Values estimated by a neural network for possibly hypothetical materials (not simulated directly)

an ML model of a learned potential run on amorphous As17Ge8Se75 finished: density = 4.11 g/cm³